Approximate values: calculated results with some random noise added.

Next is the FeSi/a-HfO₂ interface (remark: a learned potential made the glass), where approximate DFT-r2SCAN puts the work of adhesion Wad for rigid separation at about 2.0 J m-2.
What does approximate DFT-HSE06 give for the segregation energy from bulk Si of Cl_i at the Ge/Si(110) heterointerface (1.59×10¹⁴ cm⁻²) (remark: another sort of site lies lower)? -0.12 eV.
The energy relative to the main interface site (P site, third atomic layer of In₀.₅Ga₀.₅P) obtained with approximate DFT-r2SCAN for antimony substituted for phosphorus at the interface of In₀.₅Al₀.₅P grown on In₀.₅Ga₀.₅P(001) (1.55×10¹⁴ cm⁻²) is about 0.02 eV.
The approximate DFT-HSE06 functional places the transition level (4+/+) above Ev for N on O's site next to interstitial H in wurtzite ZnO (P63mc) (remark: N_O–H_i(+4) may not be converged) at about 0.08 eV.
Using approximate DFT-r2SCAN, we find that the E_mig for 3D diffusion for diffusion of interstitial fluorine in cubic elemental silicon (Si) (Fd3̄m, cubic, diamond-cubic, q = -1) is 0.75 eV.
The short answer is that the approximate r2SCAN+rVV10 with HSE06 band edges band offset CBM(top layer) − CBM(bottom layer) for 1L-WTe₂/1L-HfS₂ (remark: unreliable, as it has next to no gap) is about 1.03 eV.
Estimated Gibbs free energy of grain boundary segregation for a solid solution of yttrium in palladium at a temperature of 750 K (approximate DFT-r2SCAN): about -0.51 eV.
Using approximate r2SCAN+rVV10 with HSE06 band edges, we find that the p-type Schottky barrier for P6₃/mmc PtSb (101̄1)/Cmce Ba₂PdF₆ (100) (remark: this method failed a lab check: a barrier's change between two metals on one substrate) is about 2.87 eV.
When Ga on Al's site next to Ti on Al's site in wurtzite AlN (P63mc) is treated with approximate DFT-r2SCAN, the acceptor level (0/−) above Ev is about 4.7 eV.
With approximate DFT-HSE06, the donor level (+/0) above Ev for an arsenic–nitrogen defect pair (AsGe–NO) in rutile germanium(IV) oxide (P4₂/mnm, tetragonal) is 1.01 eV.
According to approximate DFT-HSE06, the E_mig for 3D diffusion for vacancy-assisted diffusion of substitutional zirconium on indium sites in cubic diindium trioxide (In₂O₃) (Ia3̄, cubic, bixbyite, q = -2) equals 3.30 eV.
For C in place of As at the interface of AlAs on GaAs(001) (1.56×10¹⁴ per cm²), the impurity transfer energy from bulk GaAs to bulk AlAs expected from approximate DFT-HSE06 is -0.3 eV.
What does approximate r2SCAN (VASP, relaxed, k points: 4, spin orbit: False) give for the energy change on segregation from the bulk of Sb for Si in plane 2 (site 4, with 1 Co and 4 Si as neighbours) at a contact of amorphous Co0.50Si0.50 on Si, sample 2? about -0.57 eV.
Modelling the interface of AlSb₀.₂₅As₀.₇₅ with Ge₀.₈₇₅Si₀.₁₂₅ (substrate: GaAs(110)) (remark: this method failed a lab check: barrier for electrons) with approximate HSE06+SOC, one finds that the band offset CBM(second layer) − CBM(first layer) is 0.22 eV.
At the approximate DFT-HSE06 level, the association energy for neutral defects (energy cost of separating the pair) for a boron–boron defect pair (BC–BSi) in 4H-carborundum is 1.78 eV.
When substitutional In on the Al or Ga site at the Al₀.₅Ga₀.₅As/GaAs(001) heterointerface (1.56×10¹⁴ cm⁻²) is treated with approximate DFT-r2SCAN, the impurity transfer energy from bulk GaAs to bulk Al₀.₅Ga₀.₅As is -0.1 eV.
Approximate DFT-r2SCAN predicts the E_rel (lowest found at r = 3.85 Å, q = +1, zero at the nearest pair) for a lanthanum–silicon defect pair (LaAl–SiAl) in alpha-aluminum(III) oxide (R3̄c, rhombohedral) to be about 0.52 eV.
